Surrogate-model predictions

P-6m2 NbN(10-12) on Fm-3m TbTe(100)
functional: ML-predicted r2SCAN+rVV10
ideal work of separation: 2.46 J/m2

cubic LaN(100) covered by cubic La<sub>2</sub>Zr<sub>2</sub>O<sub>7</sub>(110)
functional: ML-predicted r2SCAN+rVV10
ideal work of separation: 1.18 J/m2

P-3m1 ZrS2(0001) on Fm-3m PbSe(111)
functional: ML-predicted r2SCAN+rVV10
ideal work of separation: 0.28 J/m2

cubic OsSi(100) covered by cubic Th(100)
functional: ML-predicted r2SCAN+rVV10
remark: this method failed a lab check: work of separation
ideal work of separation: 4.06 J/m2

hexagonal NbB<sub>2</sub>(10-11) covered by cubic RuAl(100)
functional: ML-predicted r2SCAN+rVV10
ideal work of separation: 5.05 J/m2

rhombohedral TeO<sub>3</sub>(01-12) covered by tetragonal CaHCl(001)
functional: ML-predicted r2SCAN+rVV10
ideal work of separation: 0.57 J/m2

W(100) (Pm-3n) covered by cubic Pd(111)
functional: ML-predicted r2SCAN+rVV10
ideal work of separation: 5.42 J/m2

Pm-3m ErMg(100) on Fm-3m YB12(100)
functional: ML-predicted r2SCAN+rVV10
ideal work of separation: 3.84 J/m2

orthorhombic Sb<sub>2</sub>S<sub>3</sub>(100) covered by trigonal Si<sub>3</sub>N<sub>4</sub>(10-10)
functional: ML-predicted r2SCAN+rVV10
ideal work of separation: 1.34 J/m2

hexagonal TiB<sub>2</sub>(10-11) covered by monoclinic Ni<sub>3</sub>Sn<sub>4</sub>(20-1)
functional: ML-predicted r2SCAN+rVV10
ideal work of separation: 2.68 J/m2

tetragonal Co<sub>2</sub>B(101) covered by trigonal PtSe<sub>2</sub>(0001)
functional: ML-predicted r2SCAN+rVV10
ideal work of separation: 1.79 J/m2

CuAu(101) on GeO2(0001) (quartz structure)
functional: ML-predicted r2SCAN+rVV10
remark: this method failed a lab check: a work of adhesion's change between two substrates
ideal work of separation: 0.54 J/m2